Machine-learning estimates, not calculations

| crystal | theory | remark | work of separation [J m-2] |
|---|---|---|---|
| cubic cadmium selenide (111)A on top of hexagonal manganese telluride (0001) | estimated r²SCAN+rVV10 | - | 1.08 |
| cubic Co2MnSi(111) on top of orthorhombic YGe3(010) | estimated r²SCAN+rVV10 | - | 3.88 |
| cubic tin telluride (100) on top of cubic Mg3NF3(100) | estimated r²SCAN+rVV10 | - | 0.51 |
| cubic Co2MnSi(111) on top of tetragonal barium tritelluride (100) | estimated r²SCAN+rVV10 | this method failed a lab check: work of separation | 2.31 |
| cubic gallium arsenide (100) on top of tetragonal SrTiN2(001) | estimated r²SCAN+rVV10 | - | 1.27 |
| hexagonal lanthanum fluoride selenide (10-10) on top of cubic germanium(110) | estimated r²SCAN+rVV10 | - | 0.47 |
| tetragonal V8N(110) on top of β-Co(100) | estimated r²SCAN+rVV10 | - | 4.71 |
| monoclinic lead sesquioxide (10-1) on top of cubic indium phosphide (100) | estimated r²SCAN+rVV10 | - | 2.01 |